Properties predicted by machine learning.

HgCdTe (Hg fraction 0.6875)/CdMgTe (Cd fraction 0.5625) interface grown on CdTe(001); ML-HSE06 + SOC (remark: this method failed a lab check); barrier height for holes going from Hg0.6875Cd0.3125Te to Cd0.5625Mg0.4375Te: 0.61 eV
AlAs0.5625P0.4375/Si0.25Ge0.6875Sn0.0625 on Ge(110); ML-HSE06 + SOC (remark: this method failed a lab check); barrier height for holes going from AlAs0.5625P0.4375 to Si0.25Ge0.6875Sn0.0625: -1.30 eV
InGaAs (In fraction 0.1875)/Al0.25Ga0.75As0.75Sb0.25 interface grown on GaAs(110); ML-HSE06 + SOC (remark: this method failed a lab check); barrier height for holes going from In0.1875Ga0.8125As to Al0.25Ga0.75As0.75Sb0.25: -0.18 eV
AlGaP (Al fraction 0.5625)/In0.1875Ga0.8125As0.5625P0.4375 interface grown on In0.0625Ga0.9375P(001); ML-HSE06 + SOC (remark: this method failed a lab check); barrier height for holes going from Al0.5625Ga0.4375P to In0.1875Ga0.8125As0.5625P0.4375: -0.84 eV
In0.75Ga0.25As0.4375P0.5625/In0.6875Al0.3125As0.375P0.625 interface grown on InP(001); ML-HSE06 + SOC (remark: this method failed a lab check); barrier height for holes going from In0.75Ga0.25As0.4375P0.5625 to In0.6875Al0.3125As0.375P0.625: 0.16 eV
GaAsSb (Sb fraction 0.4375)/In0.4375Ga0.5625As0.9375P0.0625 interface grown on GaAs(001); ML-HSE06 + SOC (remark: this method failed a lab check); barrier height for holes going from GaAs0.5625Sb0.4375 to In0.4375Ga0.5625As0.9375P0.0625: 0.45 eV
CdSSe (Se fraction 0.625)/InAlAs (In fraction 0.1875) interface grown on InP(001); ML-HSE06 + SOC (remark: this method failed a lab check); barrier height for holes going from CdS0.375Se0.625 to In0.1875Al0.8125As: -0.67 eV
In0.375Al0.375Ga0.25As0.625P0.375/In0.3125Al0.5625Ga0.125As0.4375Sb0.5625 interface grown on InP(001); ML-HSE06 + SOC (remark: this method failed a lab check); barrier height for holes going from In0.375Al0.375Ga0.25As0.625P0.375 to In0.3125Al0.5625Ga0.125As0.4375Sb0.5625: -0.58 eV
In0.5Al0.5As0.9375P0.0625/InGaAs (In fraction 0.5625) interface grown on InAs(001); ML-HSE06 + SOC (remark: this method failed a lab check); barrier height for holes going from In0.5Al0.5As0.9375P0.0625 to In0.5625Ga0.4375As: -0.26 eV
AlGaP (Al fraction 0.0625)/SiGe (Ge fraction 0.21875) interface grown on In0.375Al0.625As(001); ML-HSE06 + SOC (remark: this method failed a lab check); barrier height for holes going from Al0.0625Ga0.9375P to Si0.78125Ge0.21875: -0.25 eV
In0.1875Ga0.8125N/Mg0.25Cd0.25Zn0.5O on In0.25Ga0.75N(0001); ML-HSE06 + SOC (remark: this method failed a lab check); barrier height for holes going from In0.1875Ga0.8125N to Mg0.25Cd0.25Zn0.5O: 0.25 eV
In0.5Al0.5As/InP0.6875Sb0.3125 on InP(001); ML-HSE06 + SOC (remark: this method failed a lab check); barrier height for holes going from In0.5Al0.5As to InP0.6875Sb0.3125: -0.58 eV
InAlP (In fraction 0.75)/In0.4375Al0.5625P0.4375Sb0.5625 interface grown on Cd0.875Mg0.125Se(110); ML-HSE06 + SOC (remark: this method failed a lab check); barrier height for holes going from In0.75Al0.25P to In0.4375Al0.5625P0.4375Sb0.5625: -0.48 eV
AlAs/InP interface grown on GaAs0.5P0.5(001); ML-HSE06 + SOC (remark: this method failed a lab check); barrier height for holes going from AlAs to InP: -0.23 eV
Si0.90625Sn0.09375/Si0.875Sn0.125 on Ge(001); ML-HSE06 + SOC (remark: this method failed a lab check); barrier height for holes going from Si0.90625Sn0.09375 to Si0.875Sn0.125: -0.03 eV
In0.9375Ga0.0625As/In0.875Ga0.125P0.75Sb0.25 on InP(001); ML-HSE06 + SOC (remark: this method failed a lab check); barrier height for holes going from In0.9375Ga0.0625As to In0.875Ga0.125P0.75Sb0.25: 0.01 eV